# Machine-learning estimates for possibly hypothetical materials (not calculations)

| Crystal | Theory | Remark | Electron barrier from the first layer into the second [eV] |
|---|---|---|---|
| ZnCdSe (Zn content 37.5%)/InAlAs (In content 81.25%) heterojunction grown on In0.75Al0.25As(001) | ML-HSE06+SOC | this method failed a lab check | -0.1 |